This document contains no calculations or measurements, only machine-learned estimates of what each named method would give. Some random noise has been added.

The interface segregation energy (referenced to the dopant inside the semiconductor, negative if the best interface site attracts it) that ML-DFT-r2SCAN assigns to a substitutional Ga atom located at the Si(111)/Ag3Sb boundary (remark: an idealized interface) is -0.76 eV.
Note that the ML-DFT-r2SCAN segregation energy per dopant atom for Sc at an interstitial site in the interfacial region of Zr5Ge3/Ge(110) (remark: an idealized interface) is -2.4 eV.
Within the ML-DFT-r2SCAN approximation, the segregation energy (dopant energy at the best interface site minus that inside the semiconductor) for the F_i defect at the boundary between Ge(110) and a film of Sr5Ge3 (relaxed from COD 8101451) (remark: an idealized interface) takes the value -2.89 eV.
With ML-DFT-r2SCAN, the segregation energy (minimum dopant energy over interface sites minus its energy within the semiconductor) for interstitial Co at the Pt3Ga/Si(001) interface (remark: an idealized interface) is -1.9 eV.
Based on ML-DFT-r2SCAN, the minimum segregation energy (interface minus semiconductor interior, at the most favourable site) for the Pb/Si(110) interface with an interstitial Co atom (remark: an idealized interface) is estimated at -1.5 eV.
For an interstitial vanadium atom at the Mg/Si(110) interface (remark: an idealized interface), the segregation energy (energy change on moving the dopant from inside the semiconductor to its most stable interface site) at the ML-DFT-r2SCAN level of theory is about -0.93 eV.
We consider Ga occupying one Si site at the buried interface of Ni3Ge (Cu3Au type)-covered Si(111) (remark: an idealized interface), for which the ML-DFT-r2SCAN segregation energy is -0.6 eV.
In the case of a single Zr interstitial at the buried interface of Re-covered Si(001) (remark: an idealized interface), the bulk-to-interface transfer energy (dopant energy at the best interface site minus that in the semiconductor) from ML-DFT-r2SCAN is -3.32 eV.
For reference, the ML-DFT-r2SCAN dopant segregation energy for S at an interstitial site at the SiGe(110) face beneath a layer of ZrGe2 (C49) (remark: an idealized interface) is -2.25 eV.
With the ML-DFT-r2SCAN functional, the solute segregation energy (energy with the dopant at its preferred interface site less that with it in the semiconductor) for the H interstitial at the Ir/Si(111) interface (remark: an idealized interface) works out to about -1.5 eV.
The dopant segregation energy that ML-DFT-r2SCAN assigns to an extra Pt atom between lattice sites at the junction of amorphous ErLaO3 and Si(001) (remark: an idealized interface; a learned potential made the glass) is about -1.0 eV.
Method: ML-DFT-r2SCAN; property: segregation energy (energy change on moving the dopant from inside the semiconductor to its most stable interface site); structure: LaS (relaxed from COD 1539531) on Ge(001) with a single Ga atom replacing Ge at the interface (remark: an idealized interface); value: -0.07 eV.
ML-DFT-r2SCAN | one Li atom in an interstitial position placed at the Pd5B2 (relaxed from COD 1525620)-on-Si(111) interface (remark: an idealized interface) | best-site segregation energy (interface minus semiconductor interior) | -1.2 eV
System: the Pd_i defect at the Au (fcc)/Si(110) interface (remark: an idealized interface); functional: ML-DFT-r2SCAN; interfacial segregation energy: -1.36 eV.
ML-DFT-r2SCAN | the TiC (rock salt)/Ge(111) interface with an extra W atom between lattice sites (remark: an idealized interface) | segregation energy (negative when the best interface site is more stable than a site inside the semiconductor) | -3.6 eV
The entry for one Sn atom in place of a host Si atom at the junction of Zn and Si(001) (remark: an idealized interface) records the ML-DFT-r2SCAN segregation energy (dopant energy at the best interface site minus that inside the semiconductor) as -0.72 eV.
This section concerns Sb on a host lattice site where Ba meets Si(001) (remark: an idealized interface), whose segregation energy (negative when the best interface site is more stable than a site inside the semiconductor) in ML-DFT-r2SCAN is -1.0 eV.
